Neural-network predictions for real and hypothetical materials (not first-principles results).

[ML-HSE06 + spin-orbit coupling] In₀.₂₅Ga₀.₇₅As₀.₆₈₇₅Sb₀.₃₁₂₅/Al₀.₉₃₇₅Ga₀.₀₆₂₅As₀.₁₂₅Sb₀.₈₇₅ heterojunction grown on GaSb(001) (remark: this method failed a lab check): electron barrier from the first layer into the second = 1.09 eV
[ML-r2SCAN+rVV10 with HSE06 band edges] Fm-3m BaS(100) deposited on I4/mmm Ca₄P₂O(001), lattice match 2: valence offset (film less substrate) = -1.49 eV
[ML-r2SCAN+rVV10] CdC2O2N2H6F2 (P-1), (010) surface: ionization energy = 7.01 eV
[ML-DFT-r2SCAN] SmGdO₃ (100) surface (Pnma) (remark: 4f levels left out): ionization energy = 5.51 eV
[ML-r2SCAN+U] CaNi3S4 (Pm-3n) (remark: without LO-TO splitting): highest zone-center phonon = 387 cm⁻¹
[ML-DFT-r2SCAN] Pu₂Si₈B (Amm2): estimated band gap = 0.00 eV
[ML-r2SCAN with hybrid band edges] interface between Ca₀.₈Hf₀.₂O₁.₂ and GaN (remark: a learned potential made the glass; this method failed a lab check): electron barrier = 1.31 eV
[ML-DFT-r2SCAN] PbTcO₃ (Ama2): estimated band gap = 1.02 eV
[ML-DFT-r2SCAN] Ta₆Al₂Si₉As (001) surface (C2): adsorption energy of O by r2SCAN = -1.39 eV
[ML-r2SCAN+rVV10 with HSE06 band edges] Mo(110)/B-type pentoxide-structured Ta₂O₅(111) interface: electron barrier = 0.82 eV
[ML-r2SCAN+rVV10] NiIn2O4 (P-3m1) (remark: without LO-TO splitting): highest zone-center phonon = 655 cm⁻¹
[ML-r2SCAN+rVV10] a-Y–Sb–Te–S (5 at.% Y, 36 at.% Sb, 29 at.% Te and 30 at.% S) (remark: a learned potential made the glass): formation energy = -0.23 eV/atom